These calculated values have been blurred a little, so none is exact.

At the approximate r2SCAN+rVV10 with HSE06 band edges level, the electron barrier from the lower sheet into the upper for a vertical MoSeTe/In2Se3-oct heterostructure of monolayers (remark: unreliable, as it has next to no gap) is 1.56 eV.
With the approximate HSE06 hybrid DFT functional, the segregation energy (from the interior of In0.5Ga0.5As) for the In0.5Ga0.5As/InP(001) heterojunction with an interfacial Cu interstitial (incorporated dose: 1.43x10^14 at/cm2) works out to 0.1 eV.
The predicted binding energy (positive if they attract) (between neutral defects) for Al on Zn's site next to Si on Zn's site in wurtzite ZnO (P63mc), using approximate HSE06 hybrid DFT, is -0.63 eV.
Question: For the Mg(Hf)–Si(Hf) complex in m-HfO2 (remark: the host may rearrange around Mg_Hf–Si_Hf(0)), what is the binding energy (positive if they attract) (between neutral defects) in approximate HSE06 hybrid DFT? Answer: 1.54 eV.
Applied to C on P's site next to C on P's site in zinc-blende InP (F-43m) (remark: the host may rearrange around C_P–C_P(0)), approximate HSE06 hybrid DFT gives the binding energy (positive if they attract) (between neutral defects) as 1.08 eV.
[approximate r2SCAN meta-GGA] The transition level above valence band (+1/0) for the Al(B)–Mg(B) complex in hexagonal BN (remark: Al_B–Mg_B(+1) has rearranged away from the named sites; Al_B–Mg_B(0) has rearranged away from the named sites) is -0.20 eV.
The short answer is that the approximate HSE06+SOC electron barrier from the first layer into the second for an AlAsP (P content 43.75%)/GaAs heterostructure, strained to GaAs (001) is about 0.3 eV.
We report the approximate r2SCAN meta-GGA segregation energy per defect for a Σ17(530) grain boundary in Cu with S for its tight atom as -0.8 eV.
The approximate r2SCAN meta-GGA unrelaxed work of separation for Pt3Ru in contact with a-SiO2 (remark: a learned potential made the glass) is about 0.02 J/m².
In approximate r2SCAN (Ansatz, on VASP's structure, k points: 4, spin orbit: False), the shift of the electron barrier associated with Si-site Sn at the junction of amorphous Ti0.50(Si,Ge)0.50 with Si0.5Ge0.5 (sample no. 13, layer 3, site no. 1, local environment: 1 Ge, 3 Si) is about 0.0 eV.
The entry for the Si(Hf)–N(i) complex in monoclinic HfO2 (#14) (remark: the host may rearrange around Si_Hf–N_i(-3)) records the approximate HSE06 hybrid DFT transition level below conduction band (-1/-3) as about 2.2 eV.
In the approximate PBE0 description of the Si(Zr)–F(i) complex in monoclinic ZrO2 (#14) (remark: the host may rearrange around Si_Zr–F_i(0); Si_Zr–F_i can rearrange into a lower defect), the transition level above valence band (0/-1) is 2.2 eV.
With approximate r2SCAN meta-GGA, the transition level above valence band (+1/0) for F on O's site next to Zr on Y's site in cubic Y2O3 (Ia-3) is about 4.1 eV.
Property: transition level below conduction band (+2/+1); system: the C(O)–V(O) complex in alpha-Al2O3; approximate HSE06 hybrid DFT value: about 5.7 eV.
Note on interstitial potassium (K(i)) diffusion in ordered zinc blende In0.5Ga0.5As (q=+1): migration barrier (in all three dimensions) with approximate HSE06 hybrid DFT is 1.16 eV.
